the InAs/In0.125Al0.875As0.375Sb0.625 heterojunction, (001) orientation, at the in-plane lattice constant of GaSb was studied in ML-HSE06 + SOC (remark: this method failed a lab check), where its hole barrier from the first layer into the second equals -0.1 eV.
Within ML-r2SCAN+U and HSE06, MoScBa2O6 (P42/mnm, No. 136) is found to have an electronic permittivity of 5.0.
Within ML-DFT-HSE06, ZnCl·H2O (Cmcm) is found to have an electronic permittivity of 3.0.
the Cd8Be4SiB6(100) surface (Cm, No. 8) was studied in ML-DFT-r2SCAN, where its surface energy equals 0.6 J/m2.
AlScSr2S5 (Cmc21, No. 36) was studied in ML-r2SCAN and r2SCAN+rVV10, where its electronic permittivity equals 5.1.
CuSr2Si (P21/m, No. 11) was studied in ML-DFT-r2SCAN, where its plasma frequency equals 2.3 eV.
Within ML-r2SCAN with HSE06's shift, Ge23Te34Se43 glass (remark: a learned potential made the glass; this method failed a lab check) is found to have a predicted Tauc gap of 1.0 eV.
Within an ML model of a dielectric-dependent hybrid + SOC, the YScO3/KTa0.25Nb0.75O3 heterojunction, (001) orientation, at the in-plane lattice constant of Ba0.5Sr0.5TiO3 (remark: this method failed a lab check) is found to have an electron barrier from the first layer into the second of -3.6 eV.
Within ML-r2SCAN+rVV10, the Mg2Sr3CsH6Cl11(010) surface (Cm, No. 8) is found to have an ionization energy of 6.9 eV.
Within ML-r2SCAN+rVV10, Ga23Si7Se24Te46 glass (remark: a learned potential made the glass) is found to have a formation energy of -0.3 eV/atom.
Within ML-r2SCAN+U, In2Bi2Mn3O12 (Pc) is found to have a formation energy of -1.7 eV/atom.
the Pt2CsSe3(11-23) surface (R-3m, No. 166) (from the bulk band edges) was studied in ML-DFT-HSE06, where its ionization energy equals 5.1 eV.
Ba2ZnSe3 (Pnma) (at 300 K) was studied in ML-r2SCAN+rVV10, where its isotopically pure lattice thermal conductivity equals 1.6 W/(m K).
Within an ML model of a dielectric-dependent hybrid + SOC, the β-In0.25Ga1.75O3/β-AlGaO3 heterojunction, (001) orientation, at the in-plane lattice constant of β-Ga2Te3 (remark: this method failed a lab check) is found to have an electron barrier from the first layer into the second of 1.0 eV.
Within ML-RPBE, the Cu2PtPd(331) surface (Fm-3m, No. 225) is found to have an adsorption energy of H by RPBE of -0.4 eV.
Within ML-r2SCAN with HSE06 band edges, MnSi on β-Ga2O3(100) (remark: this method failed a lab check) is found to have an electron barrier of 0.2 eV.
Within ML-DFT-r2SCAN, Mo3Ga3Zn3Mn6Ti4 (P3m1, No. 156) is found to have a bulk modulus of 120 GPa.
Within ML-HSE06 + SOC, the Al0.1875Ga0.8125N/In0.1875Al0.8125N heterojunction, (0001) orientation, at the in-plane lattice constant of ZnO (remark: this method failed a lab check) is found to have an electron barrier from the first layer into the second of 0.2 eV.
Within ML-DFT-r2SCAN, Al7Zn2Ca3 (R-3m, No. 166) is found to have a bulk modulus of 65 GPa.
Cs2Pu(VTe4)2 (P-3m1) was studied in ML-DFT-r2SCAN, where its formation energy equals -0.8 eV/atom.
Rh3PtAl4Ca2Sr6 (P63/mmc, No. 194) was studied in ML-DFT-r2SCAN, where its predicted band gap equals 0.0 eV.
Within ML-r2SCAN with hybrid band edges, amorphous BeO on InP (remark: a learned potential made the glass; this method failed a lab check) is found to have an electron barrier of 4.1 eV.
Within an ML model of a learned potential, Ge26Si26S48 glass is found to have a density of 2.4 g/cm³.
As44Si8S22Se26 glass was studied in ML-r2SCAN+D3 (remark: a learned potential made the glass), where its formation energy equals -0.1 eV/atom.
Within ML-r2SCAN+rVV10, the Ag42Rb5(010) surface (Cmmm, No. 65) is found to have a surface energy of 0.5 J/m2.
A neutral vacancy on the O sublattice in Ag16B15NO32 (P1, No. 1) (O-rich conditions) was studied in ML-r2SCAN+U, where its formation energy equals 1.8 eV.
Within ML-DFT-r2SCAN, Li5Sr4Cl13 (R3, No. 146) is found to have an electronic permittivity by r2SCAN of 2.7.
Within ML-DFT-r2SCAN, Zn2PtPd9 (P4/mmm, No. 123) is found to have a shear modulus of 49 GPa.
Substitutional As on the S site in GaZn2CuS4 (I-42m, No. 121) (under the most favorable growth conditions for the defect) was studied in ML-r2SCAN with HSE06 band edges (remark: further charges may be stable), where its formation energy with Fermi level in mid gap equals 0.8 eV.
Within ML-DFT-r2SCAN, the (110) surface of Ca2CuAuN (P4/mmm) is found to have a work function of 2.7 eV.
Antisite O on the Br sublattice in BiCaO2Br (Cmcm, No. 63) (under the most favorable growth conditions for the defect) was studied in ML-r2SCAN with HSE06 band edges (remark: further charges may be stable), where its formation energy with Fermi level in mid gap equals 1.4 eV.
35.1In2O3–54.1SnO2–5.4WO3–5.4ZrO2 glass (mol%) was studied in ML-DFT-r2SCAN (remark: a learned potential made the glass), where its static dielectric constant equals 16.